Al$_{3}$Sc (111)/orthorhombic perovskite-structured LaInO$_{3}$ (001)
functional: ML-r²SCAN+rVV10 with HSE06 band edges
Schottky barrier to the conduction band: 0.94 eV

Y3Sn7 [Cmmm]
functional: ML-r2SCAN meta-GGA
ΔE$_{f}$: -0.53 eV/atom

RhNiIO$_{6}$ [P$\bar{3}$1c]
functional: ML-r²SCAN and HSE06
static dielectric constant κ: 9.9

Ga2BiTe [P-1]
functional: ML-r²SCAN+rVV10
estimated bandgap: 0.00 eV

Hf$_{6}$C$_{5}$N [C2/m], (20$\bar{1}$) surface plane
functional: an ML model of the study of adsorption in HSE06+D4 (starting from r²SCAN's structures)
ΔE$_{ads}$ of H (HSE06-D4): -0.39 eV

lithium orthozirconate [P$\bar{1}$]
functional: ML-r2SCAN meta-GGA
electron effective mass: 0.85 m0

Fm-3m Ag(111) on P21/c NdCuS2(001)
functional: ML-r²SCAN+rVV10 with HSE06 band edges
remark: this method failed a lab check; 4f levels left out
Schottky barrier to the conduction band: 0.70 eV

Sn$_{2}$Ba$_{2}$S$_{6}$ [P31m], (0001) surface plane
functional: ML-r²SCAN+rVV10
surface energy γ: 0.37 J m-2

TaIr$_{3}$/GaSb (100) interface
functional: ML-r2SCAN meta-GGA
interface energy E$_{int}$: 1.22 J m-2

Mo$_{3}$SrO$_{10}$ [P2$_{1}$/c], (001) surface plane, from the bulk band edges
functional: ML-HSE06 hybrid DFT
ionization potential: 8.36 eV

In$_{0.8125}$Ga$_{0.1875}$As$_{0.75}$P$_{0.25}$–Cd$_{0.4375}$Mg$_{0.5625}$Se heterointerface on a (001) GaSb substrate
functional: ML-HSE06 with spin–orbit coupling
remark: this method failed a lab check
E$_{v}$(In$_{0.8125}$Ga$_{0.1875}$As$_{0.75}$P$_{0.25}$) - E$_{v}$(Cd$_{0.4375}$Mg$_{0.5625}$Se): 1.21 eV

MgI$_{2}$ (0001)/LuTaO$_{4}$ (010) heterointerface
functional: ML-r²SCAN+rVV10 with HSE06 band edges
E$_{v}$(MgI$_{2}$) - E$_{v}$(LuTaO$_{4}$): 1.95 eV

a-Ge$_{9}$As$_{10}$Sb$_{18}$Te$_{63}$
functional: ML-r²SCAN with HSE06's shift
remark: a learned potential made the glass; this method failed a lab check
estimated optical band gap E$_{g}$ from the Tauc plot: 0.60 eV

amorphous Si19Ge7S74
functional: ML-r²SCAN+D3
remark: a learned potential made the glass
estimated electronic gap not counting tail states: 2.70 eV

Ti3Al7 [C2/m], (001) surface
functional: an ML model of the study of adsorption in HSE06+D4 (starting from r²SCAN's structures)
ΔE$_{ads}$ of N (HSE06-D4): -1.38 eV

Ta$_{9}$RbCs$_{3}$Sb$_{3}$O$_{24}$ [P1], I at an interstitial site
functional: an ML model of the study of a defect (r²SCAN, against HSE06's band edges, with one trapped carrier's self-interaction removed)
remark: further charges may be stable
defect formation energy (DFE) with E$_{F}$ at the center of the band gap, under defect-favoring growth conditions: 1.57 eV

stack of two AgGaTe$_{2}$Se$_{6}$ monolayers
functional: ML-r²SCAN+rVV10
remark: this method failed a lab check
W$_{sep}$: 0.331 J m-2

La3AlTe6 [Cmc21], temperature: 300
functional: ML-r2SCAN meta-GGA
κ$_{L}$ (avg., isotopically pure, 300 K, r2SCAN-BTE): 1.46 W/(m·K)

Hf3TiC4 [R-3m], neutral C vacancy, C-rich
functional: ML-r2SCAN meta-GGA
E$_{form}$: 0.85 eV

amorphous Ba0.6La0.4O1.2 on GaN
functional: ML-r²SCAN with hybrid band edges
remark: a learned potential made the glass; this method failed a lab check
ΔE$_{c}$ (barrier for electrons): 1.09 eV

TiMgAc$_{2}$O$_{6}$ [R$\bar{3}$]
functional: ML-r2SCAN meta-GGA
electron effective mass: 2.66 m0

RbTe$_{3}$O$_{6}$F [R$\bar{3}$]
functional: ML-r2SCAN meta-GGA
remark: without LO-TO splitting
ω$_{max}$(Γ): 766 cm-1

t-ZrO$_{2}$ (100)/Cu$_{3}$TaSe$_{4}$ (100) heterointerface
functional: ML-r²SCAN+rVV10 with HSE06 band edges
E$_{v}$(ZrO$_{2}$) - E$_{v}$(Cu$_{3}$TaSe$_{4}$): -2.02 eV

MgHgS2 [I-42d]
functional: ML-r2SCAN meta-GGA
K$_{0}$: 59 GPa